Machine-learning estimates, not calculations

Compound, Functional, Remark, Work of separation [J/m²]
cubic HfMo2 (100) on hexagonal ZnO (10-10), ML-predicted r2SCAN+rVV10, this method failed a lab check: work of separation, 2.9